# Output of a DFT surrogate for known or invented materials (not simulated directly)

LiBaLuSe3 in Cmcm was studied in ML-r2SCAN+rVV10, where its estimated VBM–CBM gap equals 1.86 eV.